Estimated by a model fitted to DFT

Q: What does estimated r2SCAN+rVV10 give for CoAl (110) on top of TiB (101) (remark: this method has passed no lab check, and failed one on pairs that react)?
A: The separation work is 3.44 J m⁻².

Task: estimate the estimated r2SCAN+rVV10 result for Pt (111) [Fm-3m] deposited on MgB9N (0001) [R-3m] (remark: this method failed a lab check: work of separation).
Answer: ideal work of separation (W_sep) 4.64 J m⁻²

Task: estimate the estimated r2SCAN+rVV10 result for Pb (100) [Fm-3m] deposited on BaS3 (100) [P-421m] (remark: this method failed a lab check: work of separation).
Answer: ideal work of separation (W_sep) 0.5 J m⁻²

Q: What does estimated r2SCAN+rVV10 give for Fm-3m Cu(111) on Fm-3m NaI(110) (remark: this method failed a lab check: work of separation)?
A: The ideal work of separation (W_sep) is 0.58 J m⁻².

Q: What does estimated r2SCAN+rVV10 give for YMg (100) [Pm-3m] deposited on RuB2 (110) [Pmmn]?
A: The ideal work of separation (W_sep) is 3.36 J m⁻².

Q: What does estimated r2SCAN+rVV10 give for RbGeI3 (100) [Pm-3m] deposited on RuGa2 (111) [Fddd]?
A: The ideal work of separation (W_sep) is 0.74 J m⁻².

Task: estimate the estimated r2SCAN+rVV10 result for TiGa3 (101) [I4/mmm] deposited on ZrS2 (0001) [P-3m1] (remark: this method failed a lab check: work of separation).
Answer: ideal work of separation (W_sep) 0.81 J m⁻²

Q: What does estimated r2SCAN+rVV10 give for Mo3Ge (110) [Pm-3n] deposited on PbS (100) [Fm-3m] (remark: this method failed a lab check: work of separation)?
A: The ideal work of separation (W_sep) is 2.54 J m⁻².